Surrogate-model predictions

{"formula": "CuAu(101) on CoO-ended PtCoO2(01−11) (delafossite structure)", "xc": "surrogate r²SCAN+rVV10", "remark": "this method has passed no lab check, and failed one on pairs that react", "interfacial work of separation [J/m²]": 1.99}
{"formula": "hexagonal NbAu₂(101̄0)/orthorhombic BeSiN₂(100) interface", "xc": "surrogate r²SCAN+rVV10", "remark": "this method failed a lab check: work of separation", "interfacial work of separation [J/m²]": 3.99}
{"formula": "tetragonal Hf₃Te₂(001)/cubic TiIr₃(110) interface", "xc": "surrogate r²SCAN+rVV10", "interfacial work of separation [J/m²]": 2.16}
{"formula": "cubic LaSe(100)/CrB-type NiB(010) interface", "xc": "surrogate r²SCAN+rVV10", "interfacial work of separation [J/m²]": 2.02}
{"formula": "hexagonal NbSi₂(101̄0)/cubic Sc₃InN(100) interface", "xc": "surrogate r²SCAN+rVV10", "interfacial work of separation [J/m²]": 2.85}
{"formula": "Fm-3m ScB12(111) on F-43m InSb(111)A", "xc": "surrogate r²SCAN+rVV10", "remark": "this method failed a lab check: work of separation", "interfacial work of separation [J/m²]": 1.79}
{"formula": "Cmcm TaB(010) on P4/mbm KAlF4(001)", "xc": "surrogate r²SCAN+rVV10", "remark": "this method failed a lab check: work of separation", "interfacial work of separation [J/m²]": 0.33}
{"formula": "tetragonal Ni₂B(110)/bcc Ta(111) interface", "xc": "surrogate r²SCAN+rVV10", "interfacial work of separation [J/m²]": 5.11}
{"formula": "hexagonal V₂AlC(0001)/monoclinic MoO₂(010) interface", "xc": "surrogate r²SCAN+rVV10", "interfacial work of separation [J/m²]": 4.63}
{"formula": "cubic TaIr₃(100)/monoclinic ZrTe₃(101̄) interface", "xc": "surrogate r²SCAN+rVV10", "interfacial work of separation [J/m²]": 2.93}
{"formula": "orthorhombic Cu₂GeTe₃(010)/trigonal SiO₂(101̄1) interface", "xc": "surrogate r²SCAN+rVV10", "remark": "this method failed a lab check: work of separation", "interfacial work of separation [J/m²]": 1.01}
{"formula": "tetragonal MgF₂(100)/cubic ZnGa₂O₄(100) interface", "xc": "surrogate r²SCAN+rVV10", "interfacial work of separation [J/m²]": 0.95}
{"formula": "cubic AuZn(100)/tetragonal GeO₂(100) interface", "xc": "surrogate r²SCAN+rVV10", "remark": "this method failed a lab check: work of separation", "interfacial work of separation [J/m²]": 1.65}
{"formula": "Sb(0001) on a rock salt-structured LiF(110) substrate", "xc": "surrogate r²SCAN+rVV10", "remark": "this method failed a lab check: a work of adhesion's change between two substrates", "interfacial work of separation [J/m²]": 0.23}
{"formula": "hexagonal NbB₂(101̄1)/tetragonal TiAl(110) interface", "xc": "surrogate r²SCAN+rVV10", "interfacial work of separation [J/m²]": 3.39}
{"formula": "P4/mbm V3B2(100) on P6/mmm NbB2(10-11)", "xc": "surrogate r²SCAN+rVV10", "interfacial work of separation [J/m²]": 4.31}
{"formula": "Pm-3m TbZn(110) on C2/m CoGe(110)", "xc": "surrogate r²SCAN+rVV10", "interfacial work of separation [J/m²]": 3}
{"formula": "Im-3m Li(100) on P6222 NbSi2(10-10)", "xc": "surrogate r²SCAN+rVV10", "interfacial work of separation [J/m²]": 2.13}
{"formula": "Ir(111) on a BaO-terminated cubic perovskite-structured BaTiO₃(001) substrate", "xc": "surrogate r²SCAN+rVV10", "remark": "this method failed a lab check: a work of adhesion's change between two substrates", "interfacial work of separation [J/m²]": 0.96}
{"formula": "hexagonal LaCu₂(101̄0)/hexagonal V₂AlC(101̄0) interface", "xc": "surrogate r²SCAN+rVV10", "interfacial work of separation [J/m²]": 2.23}
{"formula": "P6/mmm YCu5(10-10) on P63/mmc La(0001)", "xc": "surrogate r²SCAN+rVV10", "interfacial work of separation [J/m²]": 2.44}
{"formula": "Pm-3n V3Si(100) on Fm-3m MgO(100)", "xc": "surrogate r²SCAN+rVV10", "remark": "this method failed a lab check: work of separation", "interfacial work of separation [J/m²]": 1.2}
{"formula": "TiSi₂(021) [Cmcm]/hexagonal BaAg₅(112̄1) interface", "xc": "surrogate r²SCAN+rVV10", "interfacial work of separation [J/m²]": 1.89}
{"formula": "tetragonal Hf₃Ge₂(100)/tetragonal WSi₂(001) interface", "xc": "surrogate r²SCAN+rVV10", "interfacial work of separation [J/m²]": 3.65}